Estimates for ideal, clean interfaces

Pa-3 PtAs2(100) on Fm-3m MgO(100) was studied in estimated r2SCAN+rVV10, where its work of separation equals 0.6 J/m².
a tetragonal CoGa3 (111)/orthorhombic LaAsTe (001) junction was studied in estimated r2SCAN+rVV10 (remark: this method failed a lab check: work of separation), where its work of separation equals 1.3 J/m².
Within estimated r2SCAN+rVV10, a cubic TiRu (100)/monoclinic Ni3Sn4 (001) junction is found to have a work of separation of 3.3 J/m².
a tetragonal Nb5Se4 (100)/trigonal CaZn2As2 (0001) junction was studied in estimated r2SCAN+rVV10 (remark: this method failed a lab check: work of separation), where its work of separation equals 0.4 J/m².
Within estimated r2SCAN+rVV10, Pm-3n Cr3Si(110) on P63/m Nb3Te4(10-10) is found to have a work of separation of 3 J/m².
a hexagonal LaBr3 (10-10)/monoclinic Ga2O3 (100) junction was studied in estimated r2SCAN+rVV10, where its work of separation equals 0.2 J/m².
Within estimated r2SCAN+rVV10, a skutterudite IrSb3 (110)/cubic ScAuSn (110) junction is found to have a work of separation of 2.3 J/m².
Within estimated r2SCAN+rVV10, a monoclinic TaTe2 (20-1)/oP10-CrB4 (001) junction is found to have a work of separation of 1.1 J/m².
an orthorhombic AuSn4 (010)/cubic MgPd (110) junction was studied in estimated r2SCAN+rVV10, where its work of separation equals 1.6 J/m².
a tetragonal Hf2Si (001)/cubic BP (100) junction was studied in estimated r2SCAN+rVV10 (remark: this method failed a lab check: work of separation), where its work of separation equals 5 J/m².
a cubic LaP (100)/cubic Rb2PtCl6 (100) junction was studied in estimated r2SCAN+rVV10, where its work of separation equals 0.2 J/m².
a cubic ZrC (100)/hexagonal YB2 (10-11) junction was studied in estimated r2SCAN+rVV10, where its work of separation equals 2.2 J/m².
a rock-salt TbAs (100)/tetragonal Mo2B (001) junction was studied in estimated r2SCAN+rVV10, where its work of separation equals 3.1 J/m².
a cubic YPd3 (100)/trigonal Ho2O2Se (01-11) junction was studied in estimated r2SCAN+rVV10 (remark: this method failed a lab check: work of separation), where its work of separation equals 1.7 J/m².
Within estimated r2SCAN+rVV10, a trigonal Ta2C (0001)/cubic K2Se (110) junction (remark: this method failed a lab check: work of separation) is found to have a work of separation of 1.2 J/m².
Within estimated r2SCAN+rVV10, a bcc Ta (100)/hexagonal HfB2 (0001) junction is found to have a work of separation of 6.3 J/m².
Within estimated r2SCAN+rVV10, P42/mnm TaO2(110) on I4/m Zr5Te4(100) is found to have a work of separation of 0.6 J/m².
Within estimated r2SCAN+rVV10, Ir(001) on Sr2TiO4(001) (K2NiF4 structure) (remark: this method failed a lab check: a work of adhesion's change between two substrates) is found to have a work of separation of 1.3 J/m².
P63mc ZnO(10-10) on Immm Na2PtO2(011) was studied in estimated r2SCAN+rVV10, where its work of separation equals 1.7 J/m².
Within estimated r2SCAN+rVV10, Fm-3m Cu(111) on I4/mmm Th2N2Te(103) (remark: this method failed a lab check: work of separation) is found to have a work of separation of 1.6 J/m².
a TaN (11-20) (P-62m)/cubic LiZn (110) junction was studied in estimated r2SCAN+rVV10, where its work of separation equals 2.3 J/m².
Within estimated r2SCAN+rVV10, an orthorhombic Ca2SnO4 (010)/hexagonal K3As (0001) junction is found to have a work of separation of 1.2 J/m².
Within estimated r2SCAN+rVV10, F-43m GaN(110) on Pnnm In4Te3(010) is found to have a work of separation of 0.6 J/m².
I-42d MgGeP2(101) on I-42d MgGeAs2(001) was studied in estimated r2SCAN+rVV10, where its work of separation equals 1.4 J/m².
Within estimated r2SCAN+rVV10, Ca(111) on Ta-ended Ta2N(0001) (ε-Fe2N structure) (remark: this method has passed no lab check, and failed one on pairs that react) is found to have a work of separation of 2.5 J/m².
Pm-3m AuZn(111) on P-3m1 Mg3Sb2(0001) was studied in estimated r2SCAN+rVV10 (remark: this method failed a lab check: work of separation), where its work of separation equals 1.9 J/m².
a tetragonal Sn (101)/tetragonal MgH2 (110) junction was studied in estimated r2SCAN+rVV10 (remark: this method failed a lab check: work of separation), where its work of separation equals 0.5 J/m².
Within estimated r2SCAN+rVV10, an orthorhombic ZrSi (010)/orthorhombic MoO3 (100) junction (remark: this method failed a lab check: work of separation) is found to have a work of separation of 1.4 J/m².
Within estimated r2SCAN+rVV10, a cubic FeNi3 (110)/α-Pt2Si (112) junction is found to have a work of separation of 3.6 J/m².
an orthorhombic TiGe2 (111)/orthorhombic ScAlN2 (110) [wurtzite (10-10)] junction was studied in estimated r2SCAN+rVV10 (remark: this method failed a lab check: work of separation), where its work of separation equals 1.4 J/m².
a rhombohedral La4Ti3O12 (0001)/tetragonal BiOBr (001) junction was studied in estimated r2SCAN+rVV10, where its work of separation equals 0.4 J/m².
Within estimated r2SCAN+rVV10, a rhombohedral KErTe2 (10-14)/CsCl-type TlCl (110) junction is found to have a work of separation of 0.4 J/m².